# Values estimated by a neural network for known or invented materials (not first-principles results)

Within ML-r2SCAN, monoclinic Ca2PdAg6 [C2/m] is found to have a magnetic moment per atom of 0.000 Bohr magnetons per atom. orthorhombic Ho2Te3 [Fddd] was studied in ML-r²SCAN+rVV10 shifted to the HSE06 gap, where its long-wavelength birefringence equals 0.0088.